formula, symmetry, method, result
tetragonal Pt6Fe6CaBa2N12, P4/nmm, ML-r2SCAN, heat of formation -0.3 eV atom⁻¹
TiPd6Au, P4/mmm, ML-r2SCAN, shear modulus of elasticity 58 GPa